# Output of a DFT surrogate for materials that may not exist (not calculations)

When Pnma ZrPtGe(001) on P63/mmc WSe2(0001), fit 2 is calculated with ML-r²SCAN+rVV10 (remark: this method failed a lab check), the ideal work of separation (W_sep) is 0.73 J/m^2.